Surrogate-model predictions

Compound	Symmetry	Case	Method	Migration barrier [eV]
cubic GaP	F-43m, #216	diffusion of the Sr_Ga-Va_Ga complex, zinc-blende, q=-4	ML-r2SCAN meta-GGA	2.4